ML estimates for known or invented materials:

compound & functional & density (d) [g/cm3] \\
\hline
a-Si₂₉.₇La₇.₉O₄₅N₁₇.₅ & an ML model of a learned potential & 3.5 \\
amorphous Si85Sc9Mg6 oxide & an ML model of a learned potential & 2.3 \\
a-Si₂₃.₁Y₁₃.₁Al₃.₆O₃₇.₉N₂₂.₃ & an ML model of a learned potential & 3.7 \\
amorphous germanium-arsenic-antimony-sulfur (19 at.% Ge, 36 at.% As, 7 at.% Sb and 38 at.% S) & an ML model of a learned potential & 3.8 \\
amorphous Ta57Sc21La18Si4 oxide & an ML model of a learned potential & 6.1 \\
amorphous Ti79Si21 oxynitride with 26% N & an ML model of a learned potential & 4.1 \\
a-Si₃₂.₈Mg₃.₆O₅₂.₁N₁₁.₄ & an ML model of a learned potential & 2.4 \\
amorphous silicon-tellurium-sulfur (5 at.% Si, 17 at.% Te and 78 at.% S) & an ML model of a learned potential & 2.8 \\
amorphous Ge73Al27 oxynitride with 28% N & an ML model of a learned potential & 3.7 \\
a-La₁₆.₈Si₁₃.₄Al₇.₁O₆₂.₇ & an ML model of a learned potential & 4.5 \\
a-Mg₂₀Si₁₄Ta₃.₂Al₂.₈O₆₀.₁ & an ML model of a learned potential & 3.3 \\
amorphous Si35Mg34Al25Ti6 oxynitride with 32% N & an ML model of a learned potential & 2.9 \\
amorphous Si64Y29Sc7 oxide & an ML model of a learned potential & 3.2 \\
amorphous arsenic-tellurium-selenium (8 at.% As, 7 at.% Te and 85 at.% Se) & an ML model of a learned potential & 4.3 \\
a-Si₃₅.₆Mg₁.₅₂Ti₀.₇₆O₃₇.₉N₂₄.₂₃ & an ML model of a learned potential & 2.6 \\
amorphous silicon-selenium (41 at.% Si and 59 at.% Se) & an ML model of a learned potential & 3.1 \\
amorphous gallium-germanium-tellurium-sulfur (14 at.% Ga, 21 at.% Ge, 34 at.% Te and 31 at.% S) & an ML model of a learned potential & 4.4 \\
amorphous germanium-silicon-selenium (26 at.% Ge, 9 at.% Si and 65 at.% Se) & an ML model of a learned potential & 3.8 \\
amorphous Si97Y3 oxynitride with 7% N & an ML model of a learned potential & 2.4 \\
a-Ga₄₄.₁O₃₅.₂N₂₀.₇ & an ML model of a learned potential & 4.4 \\
amorphous As19Si18Ga7Se38Te18 & an ML model of a learned potential & 4.0 \\
a-La₂₈.₈Si₈.₉Y₂.₈O₄₇.₅N₁₁.₉ & an ML model of a learned potential & 5.5 \\
amorphous germanium-antimony-tellurium-selenium (5 at.% Ge, 36 at.% Sb, 15 at.% Te and 44 at.% Se) & an ML model of a learned potential & 5.2 \\
amorphous Al37Se35Sc28 oxide & an ML model of a learned potential & 3.5 \\